Machine-learning estimates, not calculations

Compound	Method	Remark	Result
Cu (111)/CaTiO₃ (001) (orthorhombic perovskite type) interface	estimated r²SCAN+rVV10	this method failed a lab check: a work of adhesion's change between two substrates	interfacial cleavage energy 0.92 J m-2
LaCuO₂ (01-12) covered by GaAs (100)	estimated r²SCAN+rVV10	-	work of separation (WoS) 0.96 J m-2
V₃Si (110) covered by PdCoO₂ (01-15)	estimated r²SCAN+rVV10	-	work of separation (WoS) 4.98 J m-2
Ni(111) on PbWO4(001) (scheelite structure)	estimated r²SCAN+rVV10	this method failed a lab check: a work of adhesion's change between two substrates	interfacial cleavage energy 0.96 J m-2
R-3 ZnTiO3(10-14) on P42/nmc ZrO2(100)	estimated r²SCAN+rVV10	-	work of separation (WoS) 1.73 J m-2
CsCuO (110) covered by CoB (001)	estimated r²SCAN+rVV10	this method failed a lab check: work of separation	work of separation (WoS) 0.72 J m-2
Pm-3m Ni3Si(100) on Fm-3m YB12(100)	estimated r²SCAN+rVV10	-	work of separation (WoS) 4.71 J m-2
NbP (103) covered by Co₂Si (001)	estimated r²SCAN+rVV10	-	work of separation (WoS) 3.31 J m-2
Ga₂AsP (100) [zincblende (110)] covered by AlP (100)	estimated r²SCAN+rVV10	-	work of separation (WoS) 1.35 J m-2
BaZnF₄ (010) covered by VN (100)	estimated r²SCAN+rVV10	this method failed a lab check: work of separation	work of separation (WoS) 0.7 J m-2
TeO₂ (110) covered by LaBr₃ (10-10)	estimated r²SCAN+rVV10	-	work of separation (WoS) 0.5 J m-2
InSb (111)B covered by YPt₂ (111)	estimated r²SCAN+rVV10	this method failed a lab check: work of separation	work of separation (WoS) 2.36 J m-2
F-43m CdTe(110) on P-43m Cu3TaSe4(110)	estimated r²SCAN+rVV10	-	work of separation (WoS) 0.53 J m-2
Pm-3m CuAu3(111) on P3112 V6C5(0001)	estimated r²SCAN+rVV10	-	work of separation (WoS) 3.43 J m-2
Sr (111)/Re-terminated ReB₂ (0001) (rhenium diboride type) interface	estimated r²SCAN+rVV10	this method has passed no lab check, and failed one on pairs that react	interfacial cleavage energy 2.03 J m-2
Be (0001)/Ta₂O₅ (100) (B-type pentoxide type) interface	estimated r²SCAN+rVV10	this method failed a lab check: a work of adhesion's change between two substrates	interfacial cleavage energy 0.81 J m-2
CdZnTe₂ (112) [zincblende (110)] covered by BaBiO₃ (10-1)	estimated r²SCAN+rVV10	-	work of separation (WoS) 0.86 J m-2
LaSe (100) covered by Pd (100)	estimated r²SCAN+rVV10	-	work of separation (WoS) 3.01 J m-2
Nb₄AlC₃ (0001) covered by LuIr₂ (100)	estimated r²SCAN+rVV10	-	work of separation (WoS) 4.68 J m-2
BaBiO₃ (010) covered by Al (110)	estimated r²SCAN+rVV10	this method failed a lab check: work of separation	work of separation (WoS) 2.83 J m-2
ZnGeAs₂ (100) covered by TaB (111)	estimated r²SCAN+rVV10	this method failed a lab check: work of separation	work of separation (WoS) 2.2 J m-2
I-43d Bi4Si3O12(110) on R-3 BaSnF6(01-12)	estimated r²SCAN+rVV10	-	work of separation (WoS) 0.56 J m-2
PbS (100) covered by K₂PtS₂ (011)	estimated r²SCAN+rVV10	-	work of separation (WoS) 0.38 J m-2
trigonal SiO₂ (01-11) covered by Na (110)	estimated r²SCAN+rVV10	this method failed a lab check: work of separation	work of separation (WoS) 2.07 J m-2